Estimated by a model fitted to DFT

| crystal | symmetry | system | theory | remark | result |
|---|---|---|---|---|---|
| wurtzite zinc oxide | - | arsenic–nitrogen complex (As_{Zn}–N_{O}) | estimated HSE06 | - | binding energy of the complex for As_{Zn}•• + N_{O}′ ⇌ (As_{Zn}-N_{O})• (positive if bound) 2.03 eV |
| hafnium silicate | I41/amd | germanium–titanium complex (Ge_{Si}–Ti_{Si}) | ML-predicted HSE06 | shallow levels aren't counted | (0/-1) thermodynamic transition level above the valence band edge 4.79 eV |
| HfZrO4 | Pc | S on O's site next to Ta on Hf's site, an ordered alloy | ML-predicted HSE06 | shallow levels aren't counted | (-3/-4) thermodynamic transition level above the valence band edge 5.41 eV |
| anatase titanium dioxide | I41/amd | diffusion of interstitial germanium, q=+2 | ML-predicted r2SCAN | - | migration barrier 1.08 eV |
| bixbyite indium oxide | Ia-3 | lithium–scandium complex (Li_{In}–Sc_{In}) | surrogate HSE06 | - | binding energy of the complex for Fermi level in the middle of the gap (positive if bound) 0.22 eV |
| monoclinic hafnium oxide | P21/c | niobium–titanium complex (Nb_{Hf}–Ti_{Hf}) | ML-estimated HSE06 | - | binding energy of the complex for Nb_{Hf}• + Ti_{Hf}× ⇌ (Nb_{Hf}-Ti_{Hf})• (positive if bound) 0.08 eV |
| 3C-SiC | F-43m | Be on Si's site next to N on Si's site | estimated HSE06 | shallow levels aren't counted | (0/-1) thermodynamic transition level above the valence band edge 0.84 eV |
| ceria (CeO2) | Fm-3m | Hf on Ce's site next to interstitial C | surrogate HSE06 | - | binding energy of the complex for neutral defects (positive if bound) 0.83 eV |
| theta-alumina | - | silver–vacancy complex (Ag_{Al}–Vac_{Al}) | estimated HSE06 | shallow levels aren't counted | (0/-1) thermodynamic transition level above the valence band edge 1.18 eV |
| sphalerite-type cadmium telluride | - | barium–potassium complex (Ba_{Cd}–K_{Cd}) | ML-HSE06 | - | binding energy of the complex for Fermi level at the valence band maximum (positive if bound) -0.02 eV |
| cassiterite (tin dioxide) | - | calcium–tantalum complex (Ca_{Sn}–Ta_{Sn}) | ML-estimated HSE06 | - | binding energy of the complex for Fermi level in the middle of the gap (positive if bound) 1.3 eV |
| β-silicon nitride | P63/m | aluminum–lutetium complex (Al_{Si}–Lu_{Si}) | estimated HSE06 | shallow levels aren't counted | (+1/0) thermodynamic transition level above the valence band edge 0.11 eV |
| hexagonal gallium nitride | - | tin–lithium complex (Sn_{Ga}–Li_{i}) | estimated HSE06 | - | binding energy of the complex for Sn_{Ga}• + Li_{i}• + 2 e⁻ ⇌ (Sn_{Ga}-Li_{i})× (positive if bound) -0.13 eV |
| beta-Ga2O3 | C2/m | Ta on Ga's site next to interstitial H | surrogate HSE06 | - | binding energy of the complex for Ta_{Ga}•• + H_{i}• ⇌ (Ta_{Ga}-H_{i})••• (positive if bound) -0.69 eV |
| fluorite-type nickel disilicide | Fm-3m | silicon-vacancy-assisted migration of silicon-site chlorine | surrogate r2SCAN | - | migration barrier 1.65 eV |
| diamond cubic Si | Fd-3m | Ag on Si's site next to C on Si's site | ML-estimated HSE06 | - | binding energy of the complex for Fermi level at the conduction band minimum (positive if bound) 0.89 eV |
| rutile germanium dioxide | P42/mnm | germanium-vacancy-assisted migration of germanium-site calcium, q=-6 | ML-predicted r2SCAN | - | migration barrier 2.53 eV |
| α-quartz silica | P3221 | calcium–copper complex (Ca_{Si}–Cu_{i}) | ML-predicted HSE06 | shallow levels aren't counted | (+1/0) thermodynamic transition level below the conduction band edge 5.36 eV |
| zinc telluride | F-43m | vacancy–fluorine complex (Vac_{Zn}–F_{i}) | ML-HSE06 | - | binding energy of the complex for neutral defects (positive if bound) 0.8 eV |
| ZrO2 | P42/nmc | Ge migration by the interstitial mechanism, tetragonal, charge 0 | ML-predicted HSE06 | - | migration barrier 1.19 eV |
| IGZO | P2/m | hafnium–magnesium complex (Hf_{In}–Mg_{In}), an ordered alloy | estimated HSE06 | - | binding energy of the complex for neutral defects (positive if bound) 2.95 eV |
| BN | F-43m | Ru migration by the interstitial mechanism, zinc-blende, charge +3 | surrogate r2SCAN | - | migration barrier 2.73 eV |
| 2H-aluminum nitride | - | bromine–hafnium complex (Br_{N}–Hf_{Al}) | surrogate HSE06 | shallow levels aren't counted | (+1/0) thermodynamic transition level above the valence band edge 4.65 eV |